Machine-learning estimates, not calculations

1. In2O3 [Ia-3], K_In + V_In complex, q = -5, bixbyite: ML-predicted HSE06 migration barrier 2.16 eV
2. α-Al2O3, Y on Al's site next to interstitial H: ML-predicted HSE06 binding energy (positive if they attract) (Y_Al(0) + H_i(+1) → Y_Al–H_i(+1)) 0.31 eV
3. monoclinic Ga2O3, Mg atom occupying a Ga site paired with Nb substituting for Ga: estimated HSE06 binding energy of the complex formed via Mg_Ga(-1) + Nb_Ga(0) → Mg_Ga–Nb_Ga(-1) 0.06 eV
4. monoclinic HfO2 [P21/c], C on Hf's site next to Si on Hf's site: estimated HSE06 (remark: shallow levels aren't counted) thermodynamic +1/0 level above the valence band 0.96 eV